compound & space group & functional & plasma energy [eV] \\
\hline
intermetallic Al$_{4}$Rh$_{5}$ & C2/m & ML-DFT-r2SCAN & 3.85 \\
Ba4CaLaY4Si4Ni4 & P4mm & ML-DFT-r2SCAN & 1.91 \\